Output of a DFT surrogate for real and hypothetical materials:

[ML-r2SCAN+rVV10 with HSE06 band edges] single-layer α-In₂Se₃ (tetrahedral In down) supported on Ag(111) (remark: this method failed a lab check): n-type barrier height = 0.17 eV
[ML-r2SCAN+rVV10 with HSE06 band edges] single-layer HfSe₂ supported on V(110) (remark: this method failed a lab check): n-type barrier height = 0.27 eV
[ML-r2SCAN+rVV10 with HSE06 band edges] monolayer HfSe2 on Os(0001) (remark: this method failed a lab check): n-type barrier height = 0.32 eV
[ML-r2SCAN+rVV10 with HSE06 band edges] single-layer WSi₂N₄ supported on AuIn₂(111) (remark: this method failed a lab check): n-type barrier height = 0.87 eV
[ML-r2SCAN+rVV10 with HSE06 band edges] monolayer PdS2 on Pt(100) (remark: this method failed a lab check): n-type barrier height = 0.73 eV
[ML-r2SCAN+rVV10 with HSE06 band edges] monolayer ZrS2 on Pd(100) (remark: this method failed a lab check): n-type barrier height = 0.63 eV
[ML-r2SCAN+rVV10 with HSE06 band edges] single-layer MoSSe (S side down) supported on Hf(101̄0) (remark: this method failed a lab check): n-type barrier height = 0.98 eV
[ML-r2SCAN+rVV10 with HSE06 band edges] single-layer HfS₂ supported on MoSi₂(110) (remark: this method failed a lab check): n-type barrier height = 0.27 eV